| formula | symmetry | functional | remark | highest Γ-point phonon frequency [1/cm] |
|---|---|---|---|---|
| Sc3Ga5O12 | Ia-3d | ML-HSE06+D3 | without LO-TO splitting | 800 |